Approximate values from a learned model for real and hypothetical materials (not first-principles results)

Calculations on orthorhombic K2PbF4 in Cmmm with ML-r2SCAN+rVV10 yield a hole mass of 4.0 m_e.
With ML-r2SCAN+rVV10, we obtain for LiTlCeBr6 in P-31c a hole mass of 1.14 m_e.
Calculations on trigonal CaPtTeO6 in P312 with ML-r2SCAN meta-GGA yield a hole mass of 4.5 m_e.
Calculations on hexagonal LiBaAs in P-6m2 with ML-HSE06 with spin-orbit coupling where it matters, averaged at 300 K, over all directions yield a mean hole mass in HSE06 of 0.43 mₑ.